Properties predicted by machine learning for materials that may not exist.

ML-r²SCAN, from the Fermi surface run on Al₅AuSi₄ (P4̄m2, #115) finished: average Drude plasma frequency = 3.44 eV
ML-r²SCAN+U run on VYS₇ (P2₁/c, #14), single V ↔ Y site swap, charge: 0 finished: swap energy ΔE_swap for two nearby atoms = 1.97 eV
ML-DFT-r2SCAN run on FeCaGe₂ (001) surface (Cmcm, #63) finished: work function Φ = 3.94 eV
ML-DFT-r2SCAN run on amorphous B47Al23Hf15Ba15 oxide (remark: a learned potential made the glass) finished: dielectric constant κ (static) = 8.4
ML-r²SCAN+U and HSE06 run on GeTcO₄ (P2/c, #13) finished: total (electronic + ionic) dielectric constant = 15.3
ML-DFT-r2SCAN run on CuFe₂Mo₃N (Fd3̄m, #227) finished: unscreened plasma frequency = 2.03 eV
ML-DFT-PBEsol run on Pb₃In₂Cd (Cmmm, #65) finished: intrinsic resistivity at 300 K = 25.1 μΩ-cm
ML-r²SCAN+rVV10 run on C₂₁H₁₄F₂OS (P2₁, #4) finished: estimated bandgap = 2.68 eV
ML-r²SCAN+rVV10 run on MnGe₂Te₂S₂ (111) surface (I4/mcm, #140) finished: surface energy γ = 0.34 J/m^2
ML-HSE06 + spin-orbit coupling run on InₓAl₁₋ₓAs (x = 0.8125)/InₓAl₁₋ₓP (x = 0.875) heterojunction, (001) orientation, at the in-plane lattice constant of GaSb (remark: this method failed a lab check) finished: conduction band lineup (second layer measured from the first layer) = 0.37 eV
ML-r²SCAN+rVV10 run on CrLa₃H₈O₂ (P2₁/c, #14) finished: mh* = 7.3 mₑ
ML-r²SCAN+rVV10 with HSE06 band edges run on Cr(110)/Sr-terminated orthorhombic perovskite-structured SrSnO₃(010) finished: electron barrier height = -0.05 eV
ML-DFT-r2SCAN run on Ga₃Cu₄Ca₂Ge (001) surface (P4̄m2, #115) finished: surface energy γ = 1.14 J/m^2
ML-DFT-r2SCAN run on RhSr₃N₃ (P6₃/m, #176) finished: ΔEf = -0.63 eV/atom
ML-DFT-HSE06 run on IrAsPo (P2₁3, #198) finished: high-frequency dielectric constant = 19.8
ML-DFT-r2SCAN run on AlMg₂RbSe₄ (Pmn2₁, #31) finished: total (electronic + ionic) dielectric constant = 7.5
ML-DFT-r2SCAN run on C₉H₁₂OS₅ (Cc, #9), 300 K finished: isotope-pure lattice thermal conductivity (LTC) = 1.01 W m-1 K-1
ML-DFT-r2SCAN run on tantalum (Im3̄m, #229), dilute-limit W incorporation finished: impurity solution energy relative to its pure element = -0.17 eV
an ML model of a dielectric-dependent hybrid + spin-orbit coupling run on SrSnO3/BiScO3 on LaInO3(001) (remark: this method failed a lab check) finished: valence band lineup (first layer measured from the second layer) = -1.22 eV
ML-BEEF-vdW, on RPBE's structures run on CaLaMo2O8 (I-4), (110) surface finished: BEEF-vdW-computed energy of adsorption for CO = -0.50 eV
ML-r²SCAN+rVV10 run on ML InSe/Ag(110) finished: energy per unit area to separate the interface into unrelaxed slabs = 0.62 J/m^2
ML-r²SCAN+rVV10 run on ML ZrS₃/Ti₂CCl₂ finished: energy per unit area to separate the interface into unrelaxed slabs = 0.28 J/m^2
ML-r²SCAN+rVV10 run on amorphous Hf₀.₅₈Ti₀.₂₆La₀.₁Nb₀.₀₆O₁.₉₈ (remark: a learned potential made the glass) finished: Young's modulus E = 129 GPa
ML-r²SCAN+rVV10 run on Mg₂TeO (320) surface (Pna2₁, #33) finished: surface energy γ = 0.68 J/m^2